crystal; space group; system; functional; remark; result
KBa4Sr3Bi3Te3; P21/m; neutral Te vacancy; ML-r2SCAN+rVV10; -; vacancy-induced change in total magnetic moment 0.004 μ_B
orthorhombic Nb3B4(001) contact to tetragonal BPO4(100); -; -; ML-r2SCAN+rVV10 with HSE06 band edges; this method failed a lab check; p-type SBH 6.13 eV
Sc5Rh2Bi; I4/mcm, #140; -; ML-r²SCAN; -; mean atomic volume 21.3 A^3/atom
ZrSe2SO8; P-1, #2; -; ML-r²SCAN; -; predicted smallest direct gap including spin–orbit coupling (SOC) 3.96 eV